Estimated by a model fitted to DFT

According to ML-predicted HSE06, the Be_In–Li_i center in bixbyite In2O3 (remark: shallow levels aren't counted) has a transition level below conduction band (+1/0) of 1.87 eV.
At the ML-predicted HSE06 level, the F_As–P_In center in CuAu-I ordered InGaAs2 (an ordered alloy) (remark: shallow levels aren't counted) shows a transition level below conduction band (+2/+1) of 0.25 eV.
According to ML-HSE06, the Cl_O–Cu_i center in sapphire (Al2O3) (remark: shallow levels aren't counted) has a transition level below conduction band (+4/+3) of 7.6 eV.
According to estimated HSE06, the As_Si–Mn_i center in 4H-SiC (remark: shallow levels aren't counted) has a transition level below conduction band (+3/+2) of 2.7 eV.